# Machine-learning estimates for possibly hypothetical materials

ML-HSE06 run on Na3GaS3 in P21/c, (100) surface, from the bulk band edges finished: ionization energy = 5.47 eV
ML-r2SCAN run on MgMoO4 in Cmcm, (112) surface, from the bulk band edges finished: ionization energy = 8.53 eV
ML-r2SCAN+U run on K4Ti9O20 in C2, (100) surface, from the bulk band edges finished: ionization energy = 5.46 eV
ML-HSE06 run on B₆O₁₂Sr₂Zn (011) surface in P-1, from the bulk band edges finished: ionization energy = 8.10 eV
ML-HSE06 run on O₆Sn₂Tc (001) surface in Pbcn, from the bulk band edges finished: ionization energy = 7.36 eV
ML-HSE06 run on Cd₂MgSSe₂ (110) surface in Cmc2₁, from the bulk band edges finished: ionization energy = 6.69 eV
ML-r2SCAN run on CsNdTe₂ (10-11) surface in R-3m, from the bulk band edges (remark: 4f levels left out) finished: ionization energy = 4.09 eV
ML-r2SCAN+U run on F₈MoV (011) surface in Amm2, from the bulk band edges finished: ionization energy = 8.58 eV
ML-r2SCAN run on Ba₂O₅S (20-1) surface in C2/m, from the bulk band edges finished: ionization energy = 4.58 eV
ML-HSE06 run on Ba₂O₆TaYb (311) surface in Fm-3m, from the bulk band edges finished: ionization energy = 5.82 eV
ML-HSE06 run on CaP₂ (010) surface in P2₁/c, from the bulk band edges finished: ionization energy = 3.51 eV
ML-HSE06 run on H₁₀Mg₃N₄O₂Sb₄Se₈ (100) surface in P-1, from the bulk band edges finished: ionization energy = 5.49 eV